Estimates for ideal, clean interfaces

With ML-predicted r²SCAN+rVV10, we obtain for TiSi2 (001) (Fddd) with a ZrW2 (111) (Fd-3m) overlayer an ideal work of separation of 5.07 J/m2. With ML-predicted r²SCAN+rVV10, we obtain for Pbcn FeAl3Si2(001) on P-42m AgIn5Se8(001) (remark: this method failed a lab check: work of separation) an ideal work of separation of 1.41 J/m2. With ML-predicted r²SCAN+rVV10, we obtain for Im-3m Li(110) on Pna21 BiInO3(100) (remark: this method failed a lab check: work of separation) an ideal work of separation of 2.41 J/m2. With ML-predicted r²SCAN+rVV10, we obtain for Al (001)/graphite-type C (0001) (remark: this method failed its lab check) an ideal work of separation of 0.33 J/m2.